Estimated by a model fitted to DFT

estimated r²SCAN+rVV10 run on hexagonal lanthanum (0001)/hexagonal niobium nitride (10-12) interface finished: work of separation (WoS) = 3.34 J/m^2